ML estimates.

* Zn16Nb7PN24 (Pm), Vac_{Nb} center, at the defect's most favorable μ limit: ML-r2SCAN with HSE06 band edges (remark: further charges may be stable) E_form (EF at midgap) 5.50 eV
* (110) CsAuIr3 surface (I4mm): ML-r²SCAN surface energy γ 0.66 J/m^2
* Ca2Au7 (R-3m): ML-r²SCAN estimated band gap 0.00 eV
* Cs3PrY2Cd3Te9 (Cmcm): ML-r2SCAN+rVV10 direction-averaged phonon thermal conductivity of the isotopically pure crystal at 300 K from the Boltzmann transport equation with r2SCAN 0.76 W m-1 K-1
* MgSiO3 (C2/c), Ce_{Mg} center, at the defect's most favorable μ limit: ML-r2SCAN with HSE06 band edges (remark: further charges may be stable) E_form (EF at midgap) 0.99 eV
* Si(110)/Mo2N interface: ML-r²SCAN energy per unit interface area 0.96 J/m^2
* BaO-Nb2O5-SiO2 glass (26.6 mol% Nb2O5 and 12.7 mol% SiO2, balance BaO): ML-r2SCAN+rVV10 (remark: a learned potential made the glass) density 4.81 g cm⁻³
* Hf2Ti3C4 (C2/m): ML-HSE estimated band gap 0.00 eV
* AgNi/a-HfO2: ML-r²SCAN (remark: a learned potential made the glass; this method failed a lab check) effective work function 4.05 eV
* ordered Ba0.75Sr0.25O (Cmmm): ML-r²SCAN hole mass 1.01 mₑ
* NiIrSi2 (Pmm2), Ir_Si + Si_Ir antisite pair, charge: 0: ML-r²SCAN energy required to interchange two atoms on nearby lattice sites 2.19 eV
* (01-1) Sr9Fe3BiN10 surface (P-1): ML-r²SCAN ionisation energy 2.19 eV
* SiO2-K2O-P2O5 glass (19.9 mol% K2O and 17.1 mol% P2O5, balance SiO2): ML-r²SCAN (remark: a learned potential made the glass) total dielectric constant (electronic + ionic) 5.30
* Eu3Au (Pnma): ML-r²SCAN estimated band gap 0.00 eV
* (411) Al15PN16 surface (Im-3m): ML-r²SCAN surface energy γ 1.60 J/m^2
* LiGa2Si2Pt2Rh5 (P4/mmm): ML-r²SCAN estimated band gap 0.00 eV
* LaY8ScAg10Te20 (I4_1/a): ML-r2SCAN+rVV10 shear modulus μ 22.0 GPa
* a-SiO2/a-HfO2 (oxide layer: 50% La + 50% Tm): ML-r²SCAN (remark: a learned potential made the glass; this method failed a lab check; the HfO2 is largely crystalline) gate threshold voltage shift -0.456 V
* PdTe on ZnS(001): ML-r²SCAN energy per unit interface area 0.89 J/m^2
* a-Ti0.8Zr0.2O2–InSb interface: ML-r2SCAN with hybrid band edges (remark: a learned potential made the glass; this method failed a lab check) conduction-band edge of Ti0.8Zr0.2O2 above that of InSb 1.82 eV
* Fe2Mg6Pt (P2_1/m): ML-HSE estimated band gap 0.00 eV
* CeZrIn6 (P4/mmm): ML-PBEsol + SOC resistivity ρ at 300 K 20.9 μΩ·cm
* La2MgRh3P4 (P-4m2): ML-r²SCAN E_f -1.17 eV/atom
* Pd(111) on Na2O(111) (antifluorite structure): ML-r2SCAN+rVV10 (remark: this method failed a lab check) interfacial cleavage energy 0.73 J/m^2
* (010) Ga4HgTe7 surface (Pmn2_1): ML-r2SCAN+rVV10 ionisation energy 5.18 eV
* amorphous Si51Y38Al11 oxide: ML-r²SCAN (remark: a learned potential made the glass) formation energy -3.28 eV/atom
* BaSnO3 (Pm-3m), Sb_{Sn} center: ML-DD-RSH-CAM (remark: further charges may be stable) (+/0) charge transition level above the VBM 3.70 eV
* Cs2CaP2S6 (P2_1/c), H_{i} center, at the defect's most favorable μ limit: ML-r2SCAN+rVV10 with HSE06 band edges (remark: further charges may be stable) E_form (EF at midgap) 1.72 eV
* MgSi2Ge2Se (Imm2), temperature: 300: ML-r2SCAN+rVV10 direction-averaged phonon thermal conductivity of the isotopically pure crystal at 300 K from the Boltzmann transport equation with r2SCAN 30.0 W m-1 K-1
* Ag, dilute solid solution of molybdenum: ML-r²SCAN solution energy E_sol (elemental solute reference) 2.63 eV
* (010) CdGeNP surface (Cc): ML-r²SCAN ionisation energy 5.50 eV
* Pu2O (Pnnm): ML-r²SCAN resistivity ρ at 300 K 90 μΩ·cm